Estimates, from a fitted model

Columns: ML-estimated melting point T_m [K]; ML-estimated formation enthalpy [eV atom⁻¹]; ML-estimated compression modulus [gigapascals]; ML-estimated Debye temperature [K]; ML-estimated thermal conductivity [W/(cm K)]
silver zinc arsenide (AgZnAs) is 1000, -0.13, 75, 230, 0.016
manganese calcium fluoride (MnCa3F8) is 1400, -3.9, 80, 460, 0.029
CdO6TeW is 1100, -1.7, 67, 280, 0.015
copper tin mercury oxide (Cu2SnHgO4) is 1200, -1.0, 120, 270, 0.033
scandium carbide (ScC2) is 2300, -0.29, 130, 536, 0.56
cesium zinc iodide (Cs2ZnI4) is 740, -1.4, 9, 95.2, 0.0048
samarium yttrium oxide (SmYO3) is 2500, -3.9, 150, 446, 0.025
CeSeF is 2000, -3.2, 90, 296, 0.025
Rb3TbAl6 intermetallic is 1000, -0.17, 31, 242, 0.09
silver mercury tin sulfide (Ag2HgSnS4) is 1100, -0.30, 49, 183, 0.0072
nickel platinum sulfide (Ni0.4Pt0.6S) is 1400, -0.45, 120, 260, 0.09
TaSi3 is 2000, -0.39, 170, 555, 0.25
AsH5 is 160, 0.14, 5.0, 209, 0.035
samarium ruthenium bromide (Sm2RuBr9) is 770, -1.6, 17, 141, 0.0057
ClGdTe is 1400, -2.0, 52, 211, 0.013
BaBrCl is 1100, -2.8, 32, 197, 0.010
I3N is 310, 0.35, 8, 102, 0.011
Ho2Se3 is 1900, -2.1, 60, 228, 0.020
magnesium calcium sulfide (MgCa3S4) is 2300, -2.3, 64, 441, 0.069
cubic In2Pb intermetallic (Fm-3m, no. 225) is 390, -0.02, 37, 99.4, 0.25
Ca2Hf intermetallic is 1200, 0.05, 30, 199, 0.24
YCd11 intermetallic is 820, -0.14, 58, 213, 0.37
Cl4SeSm2 is 1100, -2.5, 49, 231, 0.009
platinum bromide (PtBr4) is 510, -0.36, 16, 126, 0.014
thallium neodymium chloride (Tl3NdCl6) is 760, -1.7, 23, 142, 0.0038
Sr3Li2Ta3Co intermetallic is 1100, 0.11, 36, 176, 0.053
orthorhombic GeNa2S4Zn (Pmn21, no. 31) is 1100, -1.0, 36, 263, 0.018
rubidium cerium iodide (Rb3CeI6) is 880, -1.7, 11, 108, 0.0057
strontium rubidium fluoride (SrRb2F4) is 1200, -3.5, 35, 257, 0.016
molybdenum phosphide (Mo5P3) is 2100, -0.53, 240, 460, 0.14
Cs3F5Hg3S2 is 790, -1.8, 22, 132, 0.0047
cubic Co0.14Pd0.86 intermetallic (Fm-3m, no. 225) is 1600, -0.03, 190, 297, 0.62